Rough figures, taken from calculations and perturbed at random.

The electron barrier height shift for substitutional S at the Ge site with 7 Ti and 2 Si neighbours (site 6) in the amorphous layer of the a-Ti0.62(Si,Ge)0.38/Si0.5Ge0.5 contact (sample 4), according to approximate HSE06 (VASP, unrelaxed, k points: 2, spin: True), is -0.02 eV.
In this work, the electron barrier height shift for the In-for-Si substitution in layer 2 of a-Hf0.50Si0.50/Si interface sample 4 (site 3, NN: 1 Hf + 4 Si) at the approximate r2SCAN (VASP, relaxed, spin orbit: False) level is about 0.22 eV.
Evaluating the electron barrier height shift for the P-doped a-Ti0.50Si0.50/Si contact (wide-cell sample 5, dopant on Si site 7 in plane 4, with 4 Si neighbors) with approximate HSE06 (Ansatz, unrelaxed) gives -0.60 eV.
The table lists the approximate r2SCAN (VASP, relaxed, force limit: 0.01) electron barrier height shift for As for Si in plane 1 (site 1, with 1 Co and 3 Si as neighbours) at a contact of amorphous Co0.50Si0.50 on Si, sample 2 as about -0.13 eV.
In the case of Ga in a void on the film side of the a-Ti0.50Ge0.50/Ge interface (sample 1, site 2, coordinated by 1 Ti and 5 Ge), the electron barrier height shift from approximate r2SCAN (VASP, unrelaxed, k points: 4) is -0.24 eV.
